Estimates, from a fitted model

Columns: ML-estimated a-axis lattice constant [Å]; ML-estimated formation enthalpy [eV/at.]; ML-estimated mean atomic volume [Å³]; ML-estimated thermal conductivity λ [W/mK]
Pr3Ga0.7Fe0.3N0.924O0.14 [Pm-3m] = 5.908, -0.93, 23.7, 2.7
Ho0.04Tm0.96 [P6_3/mmc] = 4.088, -0.09, 30.2, 10
Nb0.93Ta0.07S2 [R3m] = 3.346, -1.21, 19.46, 8
CaScMn6 [Pm-3m] = 6.32, -0.10, 16.51, 7.6
Ge0.75Sn0.25Sb [Fm-3m] = 7.24, -0.01, 25.7, 22
AgRhF6 [R-3] = 5.194, -1.47, 13.60, 2.0
CeGe0.2Cd0.8Rh [P-62m] = 8.38, -0.70, 21.5, 4.6
LuIr6Ge6 [P6/mmm] = 6.293, -0.48, 15.71, 7.9
LaH0.92I0.5O1.5 [P6_3/mmc] = 4.074, -2.66, 17.13, 3.1
BaMg3SiN4 [I41/a] = 8.30, -1.14, 13.22, 2.9
SrSbO2N [Pm-3m] = 4.632, -1.68, 15.48, 2.7
MoFe2Si [Fm-3m] = 5.686, -0.24, 11.89, 17
Pr2Mn2O7 [Fd-3m] = 9.26, -2.87, 11.75, 3.8
Ti5.061Al0.583Ge1.956Sb0.4 [P6_3/mcm] = 8.11, -0.64, 16.62, 6.0
K3RhN6O12 [R-3m] = 8.70, -0.73, 13.93, 1.5
Mn0.5Rh0.5O2 [P4_2/mnm] = 4.659, -1.34, 9.84, 13
CdNdRh10 [P6/mmm] = 6.69, -0.14, 15.78, 26
ErFeTeO6 [P-31c] = 5.236, -2.19, 12.11, 5.0
Nd0.5Ho0.5 [R-3m] = 3.647, -0.07, 32.3, 10
EuFe1.95Co0.05Ge2 [I4/mmm] = 4.066, -0.44, 17.68, 5.8
La2Zn2GeO7 [P-421m] = 7.59, -2.73, 13.83, 2.1
Pd0.97Co0.03Cu0.01Sb0.98SeO0.01 [Pa-3] = 6.92, -0.44, 21.0, 8
HfMgN2 [Fm-3m] = 4.069, -1.69, 11.07, 12
PrTaGe3 [P63/mmc] = 6.84, -0.64, 19.63, 6.2
ZrFe4P12 [Im-3] = 7.60, -0.56, 13.63, 8
Sr4C2Cs4F5 [P-421c] = 5.754, -2.08, 26.2, 0.9
La5CdGe2 [I4/mcm] = 9.56, -0.64, 30.6, 0.9
V2GeC0.3N0.7 [P6_3/mmc] = 3.189, -0.70, 11.70, 18
BaAl [Pm-3m] = 4.660, -0.24, 34.4, 11
Na3Nb34Fe2Se64 [R-3] = 9.90, -0.99, 21.7, 1.4
Ta3Ge [Pm-3n] = 5.061, -0.23, 17.06, 12
Ba2GaPd3 [R-3m] = 6.016, -0.71, 23.2, 14